Predictions of a model fitted to DFT for materials that may not exist

Within ML-r2SCAN, Zn2V2O7 [#14] (T = 300 K) is found to have a lattice thermal conductivity without isotope scattering of 2.68 W m⁻¹ K⁻¹.

Within ML-r2SCAN, Na4PtH6 [#167] (T = 300 K) is found to have a lattice thermal conductivity without isotope scattering of 1.62 W m⁻¹ K⁻¹.

MgAl2SnP4 [#12] was studied in ML-r²SCAN+rVV10, where its κ_L (avg., isotopically pure, 300 K, r2SCAN-BTE) equals 18.5 W m⁻¹ K⁻¹.

ScIn3AsN5 [#3] was studied in ML-r2SCAN, where its κ_L (avg., isotopically pure, 300 K, r2SCAN-BTE) equals 18.8 W m⁻¹ K⁻¹.

Within ML-r2SCAN, YBiV2S8 [#119] (T = 300 K) is found to have a lattice thermal conductivity without isotope scattering of 1.48 W m⁻¹ K⁻¹.

C12H12BIN2O3 [#2] was studied in ML-r2SCAN, where its κ_L (avg., isotopically pure, 300 K, r2SCAN-BTE) equals 1.39 W m⁻¹ K⁻¹.

C14H10IN3O2 [#2] (T = 300 K) was studied in ML-r2SCAN, where its lattice thermal conductivity without isotope scattering equals 1.47 W m⁻¹ K⁻¹.

Within ML-r2SCAN, AgSi2BO6 [#15] (T = 300 K) is found to have a lattice thermal conductivity without isotope scattering of 3.8 W m⁻¹ K⁻¹.

Ti2Mn3SeO9 [#128] (T = 300 K) was studied in ML-r²SCAN+U, where its lattice thermal conductivity without isotope scattering equals 5.2 W m⁻¹ K⁻¹.

Ag3TaTe4 [#121] (T = 300 K) was studied in ML-r2SCAN, where its lattice thermal conductivity without isotope scattering equals 0.73 W m⁻¹ K⁻¹.

Within ML-r²SCAN+rVV10, CsAuLiVTe4 [#33] (temperature: 300) is found to have a κ_L (avg., isotopically pure, 300 K, r2SCAN-BTE) of 0.304 W m⁻¹ K⁻¹.

Within ML-r²SCAN+U, Ca2Mn8Cr3Fe3O24 [#146] (T = 300 K) is found to have a lattice thermal conductivity without isotope scattering of 6.4 W m⁻¹ K⁻¹.